Machine-learning estimates, not calculations

According to ML-predicted r2SCAN+rVV10, the YCu<sub>5</sub>(10-10) [P6/mmm]/Ni<sub>3</sub>Ge(100) [Pm-3m] interface has a work of separation of 4 J/m².
At the ML-predicted r2SCAN+rVV10 level, the LaRh<sub>2</sub>(100) [Fd-3m]/MoB<sub>2</sub>(10-14) [R-3m] interface shows a work of separation of 3.2 J/m².
According to ML-predicted r2SCAN+rVV10, the Rb<sub>2</sub>PbCl<sub>6</sub>(110) [Fm-3m]/SrF<sub>2</sub>(110) [Fm-3m] interface has a work of separation of 0.2 J/m².
According to ML-predicted r2SCAN+rVV10, the Ag<sub>3</sub>Sn(001) [Pmmn]/SiSe<sub>2</sub>(100) [Ibam] interface (remark: this method failed a lab check: work of separation) has a work of separation of 0.3 J/m².
At the ML-predicted r2SCAN+rVV10 level, the Mo<sub>3</sub>Ge(111) [Pm-3n]/CaF<sub>2</sub>(111) [Fm-3m] interface (remark: this method failed a lab check: work of separation) shows a work of separation of 1.4 J/m².
At the ML-predicted r2SCAN+rVV10 level, the Ir(100) [Fm-3m]/PtAl(110) [P2<sub>1</sub>3] interface shows a work of separation of 4.5 J/m².
At the ML-predicted r2SCAN+rVV10 level, the Fe<sub>3</sub>Al<sub>2</sub>Si<sub>4</sub>(010) [Cmcm]/ScB<sub>2</sub>(10-11) [P6/mmm] interface shows a work of separation of 2.8 J/m².
At the ML-predicted r2SCAN+rVV10 level, Immm Li2PdO2(011) on R-3m Ba3V2O8(0001) shows a work of separation of 1 J/m².
According to ML-predicted r2SCAN+rVV10, the TaSb<sub>2</sub>(10-1) [C2/m]/La<sub>10</sub>Si<sub>8</sub>O<sub>3</sub>(10-10) [P6/mmm] interface has a work of separation of 1.7 J/m².
According to ML-predicted r2SCAN+rVV10, the Mo<sub>2</sub>B(211) [I4/mcm]/LiAlSi(110) [F-43m] interface (remark: this method failed a lab check: work of separation) has a work of separation of 2.9 J/m².
At the ML-predicted r2SCAN+rVV10 level, the Rh(111) [Fm-3m]/ZnSe(110) [F-43m] interface (remark: this method failed a lab check: work of separation) shows a work of separation of 1.7 J/m².
At the ML-predicted r2SCAN+rVV10 level, the GaSe(0001) [P6<sub>3</sub>/mmc]/FeSi(100) [P2<sub>1</sub>3] interface shows a work of separation of 0.8 J/m².
At the ML-predicted r2SCAN+rVV10 level, P3221 SiO2(10-11) on Fm-3m BaSe(100) shows a work of separation of 1.4 J/m².
At the ML-predicted r2SCAN+rVV10 level, P6/mmm ThNi2(0001) on Fm-3m Al(110) shows a work of separation of 4.1 J/m².
According to ML-predicted r2SCAN+rVV10, Fd-3m ScNi2(100) on I-42m Zr3GeO8(001) (remark: this method failed a lab check: work of separation) has a work of separation of 3.2 J/m².
At the ML-predicted r2SCAN+rVV10 level, the NdMg<sub>2</sub>(111) [Fd-3m]/AlN(0001)A [P6<sub>3</sub>mc] interface (remark: this method failed a lab check: work of separation) shows a work of separation of 3.3 J/m².
According to ML-predicted r2SCAN+rVV10, Pnma NiSi(111) on Fm-3m NbN(100) has a work of separation of 2.6 J/m².
According to ML-predicted r2SCAN+rVV10, Pnma IrGe(001) on P6/mmm AlB2(0001) has a work of separation of 3.3 J/m².
At the ML-predicted r2SCAN+rVV10 level, the PbO(100) [Pbcm]/FeP<sub>2</sub>(001) [Pnnm] interface shows a work of separation of 0.8 J/m².
At the ML-predicted r2SCAN+rVV10 level, the CuAl(10-1) [C2/m]/ZnPdF<sub>6</sub>(0001) [R-3] interface (remark: this method failed a lab check: work of separation) shows a work of separation of 5.3 J/m².
According to ML-predicted r2SCAN+rVV10, the NbTe<sub>4</sub>(100) [P4/mcc]/Mo<sub>3</sub>Si(110) [Pm-3n] interface has a work of separation of 2.6 J/m².
According to ML-predicted r2SCAN+rVV10, the Si(110) [Fd-3m]/NbRuSb(110) [F-43m] interface has a work of separation of 2.7 J/m².
At the ML-predicted r2SCAN+rVV10 level, P63/mcm Hf5Ge3(10-10) on P63/mcm Hf5Al3N(10-10) shows a work of separation of 4.3 J/m².
According to ML-predicted r2SCAN+rVV10, K(110) on a VSi<sub>2</sub>(0001) substrate (remark: this method has passed no lab check, and failed one on pairs that react) has a work of separation of 0.8 J/m².